Rough figures, taken from calculations and perturbed at random

m-HfO<sub>2</sub>, niobium-zirconium pair (Nb<sub>Hf</sub>–Zr<sub>Hf</sub>); approximate HSE06; pairing energy for neutral defects (energy released on pairing) 0.32 eV